an ML model of a dielectric-dependent hybrid + spin-orbit coupling gives the interface of CaTiO3 with Bi0.5Y0.5ScO3 grown on AgTaO3(001) (remark: this method failed a lab check) a valence band offset (CaTiO3 relative to Y0.5Bi0.5ScO3) of -0.97 eV. an ML model of a dielectric-dependent hybrid + spin-orbit coupling gives the interface of SrTi0.25Hf0.75O3 with LaScO3 grown on PrScO3(001) (remark: this method failed a lab check) a valence band offset (SrHf0.75Ti0.25O3 relative to LaScO3) of -0.22 eV. an ML model of a dielectric-dependent hybrid + spin-orbit coupling gives the interface of β-Al0.5In0.25Ga1.25O3 with β-Al1.5In0.25Ga0.25O3 grown on β-Al0.25Ga1.75O3(001) (remark: this method failed a lab check) a valence band offset (β-Al0.5In0.25Ga1.25O3 relative to β-Al1.5In0.25Ga0.25O3) of 0.36 eV. an ML model of a dielectric-dependent hybrid + spin-orbit coupling gives the interface of BaTi0.75Hf0.25O3 with Pb0.5Sr0.5HfO3 grown on KTaO3(001) (remark: this method failed a lab check) a valence band offset (BaHf0.25Ti0.75O3 relative to Sr0.5Pb0.5HfO3) of -0.79 eV. an ML model of a dielectric-dependent hybrid + spin-orbit coupling predicts that Ca0.5Pb0.5Zr0.25Hf0.75O3/CaTiO3 on La0.5Bi0.5Sc0.5Lu0.5O3(001) (remark: this method failed a lab check) has a valence band offset (Ca0.5Pb0.5Zr0.25Hf0.75O3 relative to CaTiO3) of 0.73 eV. an ML model of a dielectric-dependent hybrid + spin-orbit coupling predicts that the interface of LaAlO3 with YSc0.25Al0.75O3 grown on Sr0.5Pb0.5TiO3(001) (remark: this method failed a lab check) has a valence band offset (LaAlO3 relative to YAl0.75Sc0.25O3) of 0.20 eV. an ML model of a dielectric-dependent hybrid + spin-orbit coupling gives the interface of La0.5Y0.5Sc0.75Lu0.25O3 with BaGe0.75Ti0.25O3 grown on PbHf0.25Sn0.75O3(001) (remark: this method failed a lab check) a valence band offset (La0.5Y0.5Sc0.75Lu0.25O3 relative to BaTi0.25Ge0.75O3) of 0.02 eV. an ML model of a dielectric-dependent hybrid + spin-orbit coupling predicts that the interface of β-In0.5Al1.5O3 with β-Al0.5In0.25Ga1.25O3 grown on β-AlGaO3(010) (remark: this method failed a lab check) has a valence band offset (β-Al1.5In0.5O3 relative to β-Al0.5In0.25Ga1.25O3) of -0.33 eV.